Estimated by a model fitted to DFT

Task: estimate the ML-estimated DFT-r2SCAN result for Bi diffusing interstitially in SiC in P6<sub>3</sub>mc, hexagonal (4H, -1 charge state).
Answer: migration barrier 1.77 eV